ML estimates for materials that may not exist:

[ML-DFT-r2SCAN] orthorhombic Nb3CoB7 in Cmcm, #63: electrical resistivity at 300 K = 29.2 micro-ohm cm
[ML-DFT-r2SCAN] amorphous Ti37Hf35Si28 oxide (remark: a learned potential made the glass): static relative permittivity εr = 14.5
[ML-DFT-r2SCAN] Mg13Ga16 in I-43m, (310) surface: vacuum work function = 3.88 eV
[ML-r²SCAN+rVV10 with HSE06 band edges] interface between Y (0001) and corundum-structured In2O3 (01−12): φBn = -0.63 eV
[ML-r²SCAN with hybrid band edges] a-Al0.6Sc0.4O1.5 in contact with 1L WS2 (remark: a learned potential made the glass; this method failed a lab check): conduction-band offset ΔEc (Al0.6Sc0.4O1.5 relative to WS2) = 2.17 eV
[ML-DFT-r2SCAN] Ru3Si/a-SiO2 interface (remark: a learned potential made the glass): rigid work of separation = 0.65 J/m^2
[an ML model of a dielectric-dependent hybrid+SOC] Ba0.5Sr0.5HfO3–LaGa0.5Sc0.5O3 heterointerface grown on Ba0.5Pb0.5TiO3(001) (remark: this method failed a lab check): VBO (Ba0.5Sr0.5HfO3 − LaGa0.5Sc0.5O3) = -0.43 eV
[ML-r²SCAN+rVV10] rhombohedral CsScS2 in R-3m, #166: effective hole mass = 0.80 m_e
[ML-DFT-r2SCAN] orthorhombic Ho3Al2Si2 in Immm, #71, Al_Si–Si_Al double antisite, charge: 0: formation energy of a close antisite pair = 0.51 eV
[ML-r²SCAN+rVV10] K3Co6As2Se14 in P21/m: directionally averaged lattice thermal conductivity κl at 300 K for a monoisotopic composition (Peierls–Boltzmann equation, r2SCAN) = 1.04 W/m·K
[ML-DFT-r2SCAN] monoclinic CrSiPN4 in Pc, #7: formation energy from the elements = -0.78 eV/atom
[ML-DFT-r2SCAN] hexagonal YCuRe3Os(11-20) surface in P63mc, #186: vacuum work function = 4.16 eV
[ML-DFT-r2SCAN] Hf6RhZn5 in Immm: estimated VBM–CBM gap = 0.00 eV
[ML-DFT-r2SCAN] Ir3Pd/a-HfO2 interface (remark: a learned potential made the glass): rigid work of separation = 1.57 J/m^2
[ML-r²SCAN+rVV10] monoclinic SAt in C2/m, #12: formation energy from the elements = 0.10 eV/atom
[ML-DFT-r2SCAN] Hf3Ge2/GaN (0001) contact: specific interfacial energy = 0.24 J/m^2
[ML-r²SCAN+rVV10] monoclinic Sr2GeTe3 in Pm, #6: effective hole mass = 0.82 m_e
[ML-r²SCAN+rVV10] tetragonal AgHg2GaSe4(001) surface in I-42m, #121: γ_surf = 0.29 J/m^2
[ML-DFT-r2SCAN] trigonal K2Li4UO6 in P-3m1, #164: K0 = 67 GPa
[ML-r²SCAN+U and HSE06] Au2V4Ge5O18 in Cccm: static εr = 7.6
[ML-r²SCAN+rVV10] ThCl4 (001)/SrP2 (100) (Pna21) (remark: this method failed a lab check): work of separation = 0.55 J/m^2
[ML-DFT-r2SCAN] monoclinic yttrium tantalate (YTaO4) in P2/c, #13, T = 300 K: κ_lat without phonon-isotope scattering = 7.0 W/m·K
[ML-r²SCAN+rVV10] Na2BeTe2 in Ibam, neutral Be vacancy, Be-rich: defect formation enthalpy ΔHf = 2.10 eV
[ML-DFT-r2SCAN] MnNiPdPt3 in P4/mbm: intraband plasma frequency = 5.12 eV